Within ML-r2SCAN+U, MgTi2VO6 (magnesium titanium vanadium oxide) in R3, rhombohedral is found to have an effective hole mass of 11.4 m₀.